1. triclinic VSn2YCl8 (No. 2): ML-r2SCAN+U+rVV10 effective mass of holes 6.5 m0
2. Tl2CaMgBr6 (C2/m): ML-r2SCAN+rVV10 effective mass of holes 1.60 m0
3. orthorhombic Ga4CdMgSe4S4 (No. 35): ML-DFT (r2SCAN) effective mass of holes 1.18 m0
4. monoclinic C16H12O3 (No. 4): ML-r2SCAN+rVV10 effective mass of holes 8.7 m0
5. orthorhombic Be3Zn2Te5 (No. 36): ML-DFT (r2SCAN) effective mass of holes 0.52 m0
6. triclinic Sn7AgSBr2F11 (No. 2): ML-DFT (r2SCAN) effective mass of holes 2.32 m0
7. monoclinic Ag2SrSiF8 (No. 10): ML-DFT (r2SCAN) effective mass of holes 9.3 m0
8. C15H16N2O4S (P-1): ML-r2SCAN+rVV10 effective mass of holes 10.6 m0
9. cubic Fe2SeCl6 (No. 225): ML-r2SCAN+rVV10 effective mass of holes 4.5 m0
10. BaCu2Si2O7 (Pnma): ML-DFT (r2SCAN) effective mass of holes 11.2 m0
11. monoclinic Sb2SiS5 (No. 5): ML-r2SCAN+rVV10 effective mass of holes 1.07 m0
12. orthorhombic MoSc2N4 (No. 62): ML-DFT (r2SCAN) effective mass of holes 1.17 m0
13. triclinic C18H18GeSn (No. 2): ML-r2SCAN+rVV10 effective mass of holes 8.5 m0
14. Mg4ZnTe5 (F-43m): ML-r2SCAN+rVV10 effective mass of holes 0.93 m0
15. triclinic Cu2C3N3H5I2 (No. 2): ML-r2SCAN+rVV10 effective mass of holes 4.3 m0
16. BaSrH2Cl2 (P4mm): ML-r2SCAN, without spin-orbit coupling, averaged at 300 K, over all directions avg. m_h* 2.12 m0
17. Ni2FeTaO6 (P1): ML-r2SCAN+U effective mass of holes 5.4 m0
18. monoclinic SrGeN2 (No. 7): ML-HSE06 with spin-orbit coupling where it matters, averaged at 300 K, over all directions HSE06 mean hole effective mass m_h* 1.75 m0
19. Mn3Fe3Ag3P10O35 (C2): ML-r2SCAN+U effective mass of holes 12.4 m0
20. tetragonal P4Se4 (No. 121): ML-HSE06+SOC effective mass of holes 1.25 m0
21. monoclinic C12H11NO6 (No. 15): ML-r2SCAN+rVV10 effective mass of holes 9.8 m0
22. monoclinic C7H5N4Pb (No. 15): ML-r2SCAN+rVV10 effective mass of holes 3.3 m0
23. tetragonal ZnCdGeSe4 (No. 82): ML-DFT (r2SCAN) effective mass of holes 0.78 m0
24. RbLa2LiS4 (Cmcm): ML-r2SCAN+rVV10 effective mass of holes 2.17 m0